Rough figures, taken from calculations and perturbed at random

compound  symmetry  system  functional  remark  result
monoclinic HfO2  P21/c  Sr on Hf's site next to W on Hf's site  approximate HSE06  the host may rearrange around Sr_Hf(0)  binding energy of the neutral pair 4.89 eV
4H-SiC  -  Al at a Si site beside an Al atom occupying a Si site  approximate HSE06  -  binding energy (positive if they attract) (Al_Si(0) + Al_Si(0) → Al_Si–Al_Si(0)) 0.36 eV
monoclinic ZrO2  -  nearest-neighbor pair of substitutional N on the O sublattice and La substituting for Zr  approximate HSE06  -  complex binding energy for total charge -2 -0.27 eV
zinc-blende GaAs  -  Ga on As's site next to Ga on As's site  approximate HSE06  -  charge-conserving binding energy for Ga_As(-1) + Ga_As(-1) → Ga_As–Ga_As(-2) 0.95 eV
HfZrO4  Pc  aluminum on the zirconium site paired with substitutional magnesium on the hafnium sublattice, an ordered alloy  approximate HSE06  the host may rearrange around Al_Zr–Mg_Hf(0); Al_Zr–Mg_Hf can rearrange into a lower defect; the host may rearrange around Mg_Hf(0)  binding energy of the neutral pair 1.24 eV
β-Ga2O3  -  Al occupying one Ga site next to substitutional Al on the Ga site  approximate HSE06  -  binding energy with pair and constituents neutral -0.55 eV
bulk hexagonal BN  -  Be_B-N_B pair  approximate HSE06  -  association energy for Be_B(-1) + N_B(0) → Be_B–N_B(-1) 0.7 eV
bulk 2H-WSe2  -  N on Se's site next to Nb on W's site  approximate HSE06  -  binding energy with pair and constituents neutral 0.24 eV
Si-I  -  Al on the Si site paired with a Bi_Si substitution  approximate HSE06  -  binding energy (positive if they attract) (between neutral defects) 1.9 eV
C-type Y2O3  -  complex of Si substituting for Y and Si on the Y site  approximate HSE06  -  binding energy (positive if they attract) (Si_Y(+1) + Si_Y(+2) → Si_Y–Si_Y(+3)) 0.35 eV
cubic Sc2O3  Ia-3  nearest-neighbour configuration of the Al-on-Sc substitution and the Zr_Sc substitutional defect  approximate HSE06  -  fixed-charge binding energy (q = 0) 0.22 eV
zinc-blende GaP  -  vacancy on the Ga sublattice immediately neighbouring Zn at a site normally held by Ga  approximate HSE06  the host may rearrange around Zn_Ga–v_Ga(-2); Zn_Ga–v_Ga can rearrange into a lower defect; v_Ga can rearrange into a lower defect  binding energy (positive if they attract) (Zn_Ga(-1) + v_Ga(-1) → Zn_Ga–v_Ga(-2)) -0.17 eV
crystalline InGaZnO4, with Ga and Zn ordered in rows  -  Li at a Zn site next to substitutional Li on the Zn sublattice  approximate HSE06  the host may rearrange around Li_Zn–Li_Zn(0)  charge-neutral pair binding energy 0.34 eV
theta-Al2O3  -  F on O's site next to a vacancy of O  approximate HSE06  -  defect-pair binding energy for F_O(-1) + v_O(0) → F_O–v_O(-1) 0.77 eV
zinc-blende SiGe  F-43m  nearest-neighbour configuration of a vacancy left by a missing Si atom and the H_i defect, an ordered alloy  approximate HSE06  -  binding energy of the -2 complex 1.3 eV
diamond-cubic Ge  Fd-3m  one H atom in an interstitial position in the first coordination shell of a vacancy left by a missing Ge atom  approximate HSE06  -  complex binding energy for total charge 0 2.13 eV